Re on the Mo site (Re_{Mo}) in hexagonal MoS2 (P63/mmc, No. 194) (Δμ at the growth limit of lowest defect ΔHf) was studied in ML-r2SCAN+rVV10 with HSE06 band edges (remark: further charges may be stable), where its formation energy with Fermi level in mid gap equals 0.67 eV.
Within ML-r2SCAN, rhombohedral ScNi2AgTe3S10 (R3, No. 146) is found to have a hole mass of 2.05 m_e.
Within ML-r2SCAN+rVV10 with HSE06 band edges, P63/mmc Mg(0001) on Cmc21 Ag2GeS3(110) (remark: this method failed a lab check) is found to have an electron barrier of 0.22 eV.
Within ML-HSE06, a-As22Sb13Se65 (at.%) (remark: a learned potential made the glass) is found to have an estimated gap without tail states of 1.94 eV.
Hf2Ta3W3N9 (P31m) was studied in ML-r2SCAN, where its bulk modulus equals 317 GPa.
Within ML-r2SCAN, monoclinic Th4SbI3Br3N (C2/m, No. 12) is found to have a shear modulus of 10.2 GPa.
a-(PbO)0.552(Ta2O5)0.227(SiO2)0.221 was studied in ML-r2SCAN with HSE06's shift (remark: a learned potential made the glass; this method failed a lab check), where its estimated Tauc gap equals 4.08 eV.
bilayer PdS was studied in ML-r2SCAN+rVV10 (remark: this method failed a lab check), where its work of separation equals 0.496 J/m².
Within ML-r2SCAN+U, trigonal BaMoSbO6 (P312, No. 149) is found to have a formation energy of -2.24 eV/atom.
Within ML-r2SCAN, a-Mo19Y14B67 (at.%) (remark: a learned potential made the glass) is found to have a density of 5.91 g/cm³.
Within ML-HSE06 with spin–orbit coupling, the indium arsenide/AlSb0.25As0.75 heterojunction, strained to InAs (001) (remark: this method failed a lab check) is found to have a hole barrier from the first layer into the second of 0.02 eV.
A dilute B solute in In (Fd-3m) was studied in ML-r2SCAN, where its heat of solution from its element equals 2.68 eV.